Machine-learning estimates for known or invented materials (not simulated directly)

Ga1 Hf6 Sb1 (211) surface [Pm3̄, cubic]; ML-r2SCAN+rVV10; work function 3.74 eV